These calculated values have been blurred a little, so none is exact

| Compound | Symmetry | System | Method | Remark | Result |
|---|---|---|---|---|---|
| cubic GaAs | - | S-H pair (S_As–H_i) | approximate DFT-HSE06 | - | transition level above valence band (+2/0) 0.12 eV |
| sapphire (Al2O3) | - | Mg-vacancy pair (Mg_Al–V_O) | approximate DFT-HSE06 | at or just beyond a band edge in HSE06 | transition level above valence band (-1/-3) 8.69 eV |
| monoclinic ZrHfO4 | Pc, no. 7 | Sc-W pair (Sc_Hf–W_Hf), compositionally ordered alloy | approximate DFT-HSE06 | - | transition level above valence band (+2/+1) 0.47 eV |
| monoclinic HfO2 | P21/c | Ti on Hf's site next to a vacancy of O | approximate DFT-HSE06 | - | transition level above valence band (-1/-2) 5.55 eV |
| cubic diamond (C) | - | B-O pair (B_C–O_C) | approximate DFT-HSE06 | - | transition level above valence band (+1/0) 1.23 eV |
| rutile SnO2 | - | N-vacancy pair (N_O–V_O) | approximate DFT-HSE06 | at or just beyond a band edge in HSE06 | transition level above valence band (+1/-1) 2.84 eV |
| β-Si3N4 | P63/m | C on Si's site next to interstitial O | approximate DFT-HSE06 | C_Si–O_i(-4) can rearrange into a lower defect; some electrons of C_Si–O_i(-4) may be the host's own; C_Si–O_i(-4) may not be converged; C_Si–O_i can rearrange into a lower defect | transition level above valence band (-2/-4) 4.94 eV |
| cubic ZnTe | F-43m, no. 216 | N-vacancy pair (N_Te–V_Zn) | approximate DFT-HSE06 | N_Te–v_Zn can rearrange into a lower defect | transition level above valence band (0/-1) 0.81 eV |
| diamond-cubic Ge | - | N-O pair (N_Ge–O_i) | approximate DFT-HSE06 | - | transition level above valence band (+1/0) 0.18 eV |
| 4H-SiC | P63mc | vacancy of Si next to interstitial F | approximate DFT-HSE06 | v_Si–F_i(+1) can rearrange into a lower defect; v_Si–F_i can rearrange into a lower defect | transition level above valence band (+1/0) 0.5 eV |
| hexagonal La2O3 | P-3m1, no. 164 | Hf-vacancy pair (Hf_La–V_La) | approximate DFT-HSE06 | Hf_La–v_La(-4) may not be converged | transition level above valence band (-3/-4) 5.27 eV |
| monoclinic ZrO2 | P21/c | Ge on Zr's site next to Ti on Zr's site | approximate DFT-HSE06 | - | transition level above valence band (0/-2) 3.88 eV |